Estimates, from a fitted model

# ML-estimated Debye temperature [K]; ML-estimated highest phonon frequency [cm⁻¹]; ML-estimated energy of formation [eV/atom]; ML-estimated hardness [HV]; ML-estimated volume per atom [Å³]
K$_{7}$Co$_{4}$F$_{15}$ (P2$_{1}$/c, no. 14), 360 460 -2.7 167 15.27
KSrH6N3, 330 3400 -0.49 243 12.11
SrCo$_{2}$, 240 240 0.11 294 18.01
PtAs2S6, 240 400 -0.23 154 20.6
BaHoSb2, 210 150 -1.2 248 33.2
maslovite (PtBiTe), 190 150 -0.35 395 24.5
TiAgH$_{3}$O$_{6}$, 330 2300 -1.3 284 10.92
Mg$_{4}$Mo, 340 310 0.07 198 20.7